At the ML-r²SCAN and r²SCAN+rVV10 level, Ba2MgSbAs [#36] shows a high-frequency dielectric constant of 8.4.

At the ML-DFT-r2SCAN level, novgorodovaite (Ca2(C2O4)Cl2·2H2O) shows a high-frequency dielectric constant of 2.72.

According to ML-DFT-r2SCAN, KCsNdNbO5 [#129] has a high-frequency dielectric constant of 3.41.

According to ML-DFT-r2SCAN, LaPbF7 [#4] has an ion-clamped dielectric constant (r²SCAN) of 2.43.

At the ML-DFT-r2SCAN level, AgCd2InSe4 [#121] shows a high-frequency dielectric constant of 7.38.

According to ML-DFT-HSE06, NdY3S6 [#11] has a high-frequency dielectric constant of 5.97.

According to ML-DFT-r2SCAN, ScAl2BO6 [#62] has a high-frequency dielectric constant of 3.52.

According to ML-DFT-r2SCAN, K2NaCl3O12 [#88] has a high-frequency dielectric constant of 2.24.